Estimates, from a fitted model

# ML-estimated band gap [eV]; ML-estimated energy of formation [eV per atom]; ML-estimated mean atomic volume [Å³]; ML-estimated Debye temperature [K]
K2V3Se8: 0.45, -0.89, 25.1, 170
BeAg2SnSe4: 1.63, -0.42, 23.9, 200
Sr3SbBS3: 1.98, -1.57, 26.6, 260
Na10Cd4Ge4S17: 2.91, -0.99, 23.8, 240
Tl2Se3: 1.08, -0.23, 28.1, 130
NaMoIrO5 (P21/c): 1.62, -1.65, 13.14, 310
Sn0.04Pb0.96Se0.9S0.1: 0.20, -0.49, 28.4, 170
LaH0.92F0.06I1.94 (P63/mmc, no. 194): 4.07, -1.63, 30.4, 160
Bi1.9Pb0.1Se3 (R-3m, no. 166): 0.41, -0.30, 28.4, 180
Cs2PbBr3Cl3: 2.47, -1.45, 34.1, 120
Rb3RhBr6: 1.79, -1.45, 34.7, 130
Cs2KNdB2O6: 4.97, -2.73, 17.13, 280
CrGe0.08Si1.92: 0.43, -0.28, 12.07, 780
FeTa2NO5: 1.62, -2.38, 11.56, 420
BaPr2S4: 2.72, -2.42, 25.9, 260
InBrPbO2: 2.95, -1.47, 19.55, 200